Machine-learning estimates, not calculations

With ML-estimated r2SCAN+rVV10, we obtain for Pm-3m PdCu3(100) on Pm-3m BaSnO3(100) (remark: this method failed a lab check: work of separation) an ideal work of separation of 1.9 J/m^2.
With ML-estimated r2SCAN+rVV10, we obtain for LaRh(010)/ZnSb(100) (remark: this method failed a lab check: work of separation) an ideal work of separation of 1.56 J/m^2.
With ML-estimated r2SCAN+rVV10, we obtain for NbSb<sub>2</sub>(20-1)/LaSF(001) (remark: this method failed a lab check: work of separation) an ideal work of separation of 0.46 J/m^2.
With ML-estimated r2SCAN+rVV10, we obtain for TiC(100)/BiI<sub>3</sub>(0001) (remark: this method failed a lab check: work of separation) an ideal work of separation of 0.36 J/m^2.
With ML-estimated r2SCAN+rVV10, we obtain for Fm-3m CoSi2(111) on R-3m CdCl2(0001) (remark: this method failed a lab check: work of separation) an ideal work of separation of 0.34 J/m^2.
Calculations on CdTe(111)B/KNdTe<sub>2</sub>(0001) with ML-estimated r2SCAN+rVV10 yield an ideal work of separation of 0.51 J/m^2.
With ML-estimated r2SCAN+rVV10, we obtain for Cmcm YSi(111) on Pmn21 WTe2(001) an ideal work of separation of 0.76 J/m^2.
With ML-estimated r2SCAN+rVV10, we obtain for P4132 Nb3Al2C(100) on P4132 Mo3Al2C(100) an ideal work of separation of 5.23 J/m^2.
Calculations on PrCd(110)/Co<sub>2</sub>AlSi<sub>2</sub>(01-11) with ML-estimated r2SCAN+rVV10 yield an ideal work of separation of 2.56 J/m^2.
Calculations on Pm-3m HoTl(100) on Cmcm TiSi2(010) with ML-estimated r2SCAN+rVV10 yield an ideal work of separation of 3.15 J/m^2.
Calculations on P-31c Ti6O(10-10) on I41/amd NbBO4(110) with ML-estimated r2SCAN+rVV10 (remark: this method failed a lab check: work of separation) yield an ideal work of separation of 3.49 J/m^2.
Calculations on CuSe<sub>2</sub>(010)/VRh<sub>3</sub>(100) with ML-estimated r2SCAN+rVV10 yield an ideal work of separation of 3.56 J/m^2.
With ML-estimated r2SCAN+rVV10, we obtain for P63/mcm Hf5Si3(10-11) on Im-3m W(110) an ideal work of separation of 4.31 J/m^2.
With ML-estimated r2SCAN+rVV10, we obtain for TiSb<sub>2</sub>(110)/monoclinic Ga<sub>2</sub>O<sub>3</sub>(100) (remark: this method failed a lab check: work of separation) an ideal work of separation of 0.43 J/m^2.
With ML-estimated r2SCAN+rVV10, we obtain for HoRh(100)/CaSb<sub>2</sub>O<sub>6</sub>(11-20) (remark: this method failed a lab check: work of separation) an ideal work of separation of 4.08 J/m^2.
Calculations on Rh(100)/Ba<sub>3</sub>TiS<sub>5</sub>(001) with ML-estimated r2SCAN+rVV10 (remark: this method failed a lab check: work of separation) yield an ideal work of separation of 1.65 J/m^2.
With ML-estimated r2SCAN+rVV10, we obtain for Nb<sub>3</sub>Ge(111)/Nb<sub>3</sub>Sn(111) an ideal work of separation of 4.56 J/m^2.
Calculations on ScB<sub>2</sub>(11-20)/Cu<sub>2</sub>GeTe<sub>3</sub>(010) with ML-estimated r2SCAN+rVV10 yield an ideal work of separation of 1.66 J/m^2.
Calculations on Pnma ZrPtGe(001) on P63/mmc Ru(10-10) with ML-estimated r2SCAN+rVV10 yield an ideal work of separation of 4.13 J/m^2.
With ML-estimated r2SCAN+rVV10, we obtain for I41md TaP(001) on Im-3m W(111) an ideal work of separation of 5.12 J/m^2.
With ML-estimated r2SCAN+rVV10, we obtain for the Al(001)–PtSi(011) (MnP type) interface (remark: this method has passed no lab check, and failed one on pairs that react) an ideal work of separation of 2.19 J/m^2.
With ML-estimated r2SCAN+rVV10, we obtain for the Pd(001)–La<sub>2</sub>SiO<sub>5</sub>(−101) (X1 oxyorthosilicate type) interface (remark: this method failed a lab check: a work of adhesion's change between two substrates) an ideal work of separation of 1.17 J/m^2.
Calculations on Sc<sub>2</sub>C(0001)/MnTiO<sub>3</sub>(01-12) with ML-estimated r2SCAN+rVV10 (remark: this method failed a lab check: work of separation) yield an ideal work of separation of 2.9 J/m^2.
With ML-estimated r2SCAN+rVV10, we obtain for TaP(103)/LaNi<sub>2</sub>(100) an ideal work of separation of 3.03 J/m^2.